Estimates, from a fitted model

Each compound, then its ML-estimated Poissons ratio
CoMoTe (Im-3m, cubic) 0.31
CaTm2Al2O7 0.24
Zr3GeC2 (P63/mmc, hexagonal) 0.22
In4AsH12I5 0.30
ZrY2 0.28
HfSi4NC4 0.23
AgH 0.38
Ti0.7In0.3 0.29
Eu2Ta 0.26
GdAuAl 0.31
C8H8N4O 0.32
In0.06Ga0.94 0.29
ScMnSn (Pnma, orthorhombic) 0.25
Sr(HO)2 0.24
FeSiS3 0.27
Ti3Hf2C3O2 0.23
NaBr0.4I0.6 0.28
Se0.7Zr0.3C 0.26
TaCoMo 0.32
PtNi2Sn 0.32
PdCl4 0.29
Ta0.97Nb0.03O0.935 0.31
Nd2CaGa2O7 0.28
Ag2Se0.95Te0.05 0.40
Fe3C2 0.28
Sm0.12Ho1.88O3 0.29
B4HoNi 0.21
RhBr3 0.27
MnCu2I 0.35
Mn0.95Fe0.05 0.23